RbSiTe2 in I-42m, neutral Rb vacancy, Rb-rich | ML-DFT (r2SCAN) | E_form 3.26 eV
Ba0.5Ca0.5Hf0.25Sn0.75O3/La0.5Y0.5ScO3 heterostructure grown on LaScO3(001) | an ML model of a dielectric-dependent hybrid+SOC (remark: this method failed a lab check) | band offset VBM(first layer) − VBM(second layer) -0.74 eV
Nb13Si2 in No. 2, (001) slab | ML-DFT (r2SCAN) | γ_surf 2.37 J/m^2
Y2TeS4 in No. 87 | ML-r²SCAN+rVV10, averaged at 300 K | average hole effective mass 1.17 m0